Machine-learning estimates, not calculations

Crystal; Symmetry; System; Theory; Remark; Result
monoclinic HfO2; P21/c; interstitial Cu next to interstitial vanadium (V, which isn't a vacancy); estimated HSE06; -; binding energy of the complex for Cuᵢ (q = +1) + vanadiumᵢ (q = -1) -> (Cuᵢ-vanadiumᵢ) (q = 0) (isolated defects minus complex) 0.94 eV
BN; F-43m; nearest-neighbour pair of the Be_B substitutional defect and one Cu atom in place of a host B atom; ML-estimated HSE06; -; binding energy when E_F lies at the valence band's top 0.89 eV
rutile TiO2; -; Hf on Ti's site next to Si on Ti's site; ML-estimated HSE06; -; neutral-state association energy -0.03 eV
α-quartz SiO2; -; Zn on Si's site next to interstitial N; ML-HSE06; -; binding energy for Zn_Si(-2) + N_i(0) → Zn_Si–N_i(-2) 0.28 eV
cuprite (Cu2O); -; 1NN complex of one H atom in an interstitial position with Na at a site normally held by Cu; ML-estimated HSE06; -; binding energy (positive if they attract) (between neutral defects) 0.19 eV
monoclinic ZrO2; -; Sn on Zr's site next to Sr on Zr's site; ML-HSE06; -; binding energy (positive if they attract) (Fermi level at the conduction band's bottom) -0.51 eV
fluorite CaF2; -; nearest-neighbour pair of the Ni_Ca substitutional defect and N substituting for F; surrogate HSE06; -; energy released by the reaction N_F(-1) + Ni_Ca(0) → N_F–Ni_Ca(-1) 1.39 eV
zircon, ZrSiO4; -; interstitial Cu adjacent to Mg substituting for Si; ML-predicted HSE06; shallow levels aren't counted; thermodynamic +3/+2 level above the valence band 0.07 eV
Al2O3; R-3c; Li(Al) diffusing via V(Al), q = -5, corundum; ML-HSE06; -; kinetic barrier to long-range diffusion 2.13 eV
w-AlN; -; Hf_Al substitution next to a Fe_i interstitial; ML-HSE06; -; binding energy (positive if they attract) (between neutral defects) 0.84 eV
4H-SiC; P63mc; Au_C-Be_Si complex; ML-estimated HSE06; -; binding energy of the -1 complex 2.62 eV
beta-Ga2O3; -; Fe substituting for Ga next to a W_Ga substitution; ML-predicted HSE06; -; fixed-charge binding energy for Fe_Ga(0) + W_Ga(+1) → Fe_Ga–W_Ga(+1) -0.01 eV